Rough figures, taken from calculations and perturbed at random.

For the Φ_Bp for chromium tetraboride (100) on a bismuth indate (100) substrate (remark: this method failed a lab check: a barrier's change between two metals on one substrate), the approximate r²SCAN+rVV10 with HSE06 band edges value is about 3.38 eV.
Approximate HSE06 + spin-orbit coupling | P for Si in plane 5 (site 1, with 4 Si as neighbours) at a contact of amorphous Ti0.33Si0.67 on Si, sample 1 | Φ_Bn shift | about -1.0 eV
Here the (1-/2-) charge transition level below the CBM for the titanium–lanthanum complex (Ti_Hf–La_Hf) in monoclinic ordered Hf0.5Zr0.5O2 (Pc, No. 7, an ordered alloy) is given by approximate HSE06 as 1.76 eV.
In approximate HSE06, the (2+/1+) charge transition level above the VBM associated with the tantalum–silicon complex (Ta_Hf–Si_Hf) in monoclinic HfO2 is about 0.55 eV.
The table lists the approximate HSE06 ΔE_seg (bulk Si → interface) for Mg substituting for Ge or Si at the Si0.5Ge0.5/Si(110) heterointerface (1.19×10¹⁴ per cm²) (remark: another sort of site lies lower; the alloy is an ordered stand-in) as about -0.52 eV.
At the approximate r²SCAN with hybrid band edges level, the hole tunneling barrier for B0.9Nb0.1O1.6 on gallium nitride (remark: a learned potential made the glass) is 1.52 eV.
The predicted complex binding energy (positive = bound) for Ca_Hf²⁻ + Li_i¹⁺ → (Ca_Hf–Li_i)¹⁻ for the lithium–calcium complex (Li_i–Ca_Hf) in monoclinic HfO2, using approximate HSE06, is 0.7 eV.
In approximate HSE06, the complex binding energy (positive = bound) for F_O¹⁺ + P_Si¹⁺ → (F_O–P_Si)²⁺ associated with the phosphorus–fluorine complex (P_Si–F_O) in alpha-quartz SiO2 (P3_221, No. 154) (remark: F_O–P_Si(+2) may not be converged) is -0.9 eV.
The short answer is that the approximate HSE06 + spin-orbit coupling valence band offset of In0.125Al0.0625Ga0.8125Sb with respect to GaSb for the In0.125Al0.0625Ga0.8125Sb/gallium antimonide heterojunction on a (001) GaSb substrate is -0.10 eV.
For the dopant energy on the Ga lattice site in the second In0.5Ga0.5P atomic layer from the interface, relative to the primary interface site for Mg in place of Al, Ga or In at the interface of In0.5Al0.5P on In0.5Ga0.5P(001) (1.55×10¹⁴ per cm²), the approximate HSE06 value is about 0.10 eV.
The approximate HSE06 data give the ΔE vs. main interface site (Ge site, Ge interior) for the GaAs/Ge(110) heterojunction with Pb replacing an interfacial Ge atom (1.46×10¹⁴ per cm²) as 0.1 eV.
If you need the complex binding energy (positive = bound) for neutral pair from neutral constituents for the vacancy–silver complex (V_O–Ag_Zn) in ZnO, approximate HSE06 gives 2.52 eV.
Note that the approximate r2SCAN ΔE vs. main interface site (Si site, Si interior) for In replacing Ge or Si at the interface between Ge and the Si(111) substrate (1.95×10¹⁴ per cm²) is 0.39 eV.
